Surrogate-model predictions

Crystal	Symmetry	System	Functional	Remark	Result
hexagonal La2O3	-	defect pair of a carbon-for-lanthanum substitution and a carbon-for-lanthanum substitution	ML-HSE	-	complex binding energy (> 0 is attractive) for neutral pair from neutral constituents 3.64 eV
zincblende TeZn	-	V_{Zn}-mediated C_{Zn} diffusion, neutral charge state	estimated r²SCAN	-	migration barrier 2.45 eV
bixbyite In2O3	#206	defect pair of a carbon-for-oxygen substitution and an indium vacancy	surrogate HSE	shallow levels aren't counted	(5+/3+) CTL above the VBM 1.32 eV
monoclinic HfO2	#14	defect pair of a rhenium-for-hafnium substitution and a tin-for-hafnium substitution	ML-predicted HSE	shallow levels aren't counted	(2−/3−) CTL above the VBM 5.19 eV
β-Si3N4	P63/m	Sr on Si's site next to Zr on Si's site	ML-predicted HSE	shallow levels aren't counted	(1−/2−) CTL below the CBM 3.58 eV
diamond-cubic Ge	#227	defect pair of a substitutional bromine dopant and a substitutional selenium dopant	surrogate HSE	-	complex binding energy (> 0 is attractive) for Br_{Ge}^1+ + Se_{Ge}^2+ → (Br_{Ge}-Se_{Ge})^3+ 0.9 eV
α-Al2O3	#167	defect pair of a calcium-for-aluminum substitution and potassium at an interstitial site	ML-estimated HSE	-	complex binding energy (> 0 is attractive) for Ca_{Al}^1- + K_{i}^1+ → (Ca_{Al}-K_{i})^0 0.64 eV
CaF2	Fm-3m	Pt migration by the interstitial mechanism, fluorite-type, charge +2	ML-predicted HSE	-	migration barrier 2.2 eV
hexagonal BN	-	defect pair of a fluorine-for-nitrogen substitution and chlorine at an interstitial site	surrogate HSE	shallow levels aren't counted	(0/1−) CTL above the VBM 4.41 eV
diamond-cubic C	-	V_{C}-mediated Nb_{C} diffusion, 1+ charge state	surrogate r²SCAN	-	migration barrier 9.65 eV
antiferrodistortive O3SrTi	-	defect pair of a niobium-for-titanium substitution and lithium at an interstitial site	ML-predicted HSE	-	complex binding energy (> 0 is attractive) for Nb_{Ti}^1+ + Li_{i}^1+ → (Nb_{Ti}-Li_{i})^2+ -0.14 eV
4H-CSi	-	defect pair of a gallium-for-silicon substitution and chlorine at an interstitial site	ML-HSE	-	complex binding energy (> 0 is attractive) for Fermi level at the valence band maximum 0.61 eV